ML-r²SCAN gives Mg₃RhAg₂ in P3̄m1 a width of hyperbolic range of 0.000 eV.
ML-r²SCAN gives Co₃Cu₇Si₃Ag₃Pt₃ in P2₁3 a unscreened plasma energy of free electrons of 2.64 eV.
ML-r²SCAN+rVV10 gives CdSn2As2 in R3m a states at Fermi level with spin-orbit coupling of 0.174 per eV per atom.
ML-r²SCAN gives La7Y3Zr4Zn6N14 in Pmma a states at Fermi level of 0.191 per eV per atom.